Estimates, from a fitted model

# ML-estimated lattice constant [Å]; ML-estimated enthalpy of formation [eV/at.]; ML-estimated Debye temperature θ_D [kelvin]; ML-estimated volume per atom [Å³]
cubic La8Ga7 (P213) 7.1, -0.61, 220, 28.2
cubic SmTi4P12 (Im-3) 8.1, -0.83, 550, 15.78
tetragonal Li6ZrMgF12 (I41/amd) 6.4, -3.52, 520, 10.13
hexagonal YSiOs (P6/mmm) 5.04, -0.73, 320, 18.26
cubic Mo0.97Re0.03 (Im-3m) 3.18, -0.02, 450, 15.51
CoTa1.67Nb0.33O6 (P42/mnm) 4.72, -2.68, 480, 11.40
hexagonal Ba3TbRu1.94Ta0.06O9 (P63/mmc) 5.95, -2.59, 360, 14.45
cubic KCl0.97Br0.03 (Fm-3m) 6.6, -2.27, 230, 31.4